Estimates from a network trained on simulations (not calculations):

[ML-r2SCAN] SnGa3In4La2 in P-4m2: reflectance (550 nm) = 63.1 %
[ML-r2SCAN+rVV10] Bi3SnScLa2Te8 in P-4m2: reflectance (550 nm) = 46.0 %
[ML-r2SCAN+rVV10] Nb3SiMo9Se7S18 in P-3m1: reflectance (550 nm) = 37.5 %
[ML-r2SCAN] InY3 in P6_3/mmc: reflectance (550 nm) = 49.2 %
[ML-r2SCAN] Sn3Pt2Lu3 in Cmcm: reflectance (550 nm) = 47.8 %
[ML-r2SCAN] Zn8Ru4Er in I4/mmm: reflectance (550 nm) = 49.8 %
[ML-r2SCAN] Ni23Zr6 in Fm-3m: reflectance (550 nm) = 59.7 %
[ML-r2SCAN] LaMgGa3 in Cmcm: reflectance (550 nm) = 51.5 %
[ML-r2SCAN] Tc2In15Hf3 in Fd-3m: reflectance (550 nm) = 59.9 %
[ML-r2SCAN] Sc6PtGe2 in P-62m: reflectance (550 nm) = 41.2 %
[ML-r2SCAN] Ba3Zn3In8 in Immm: reflectance (550 nm) = 64.6 %
[ML-r2SCAN] Ca2Ni2Zr in C2/c: reflectance (550 nm) = 54.2 %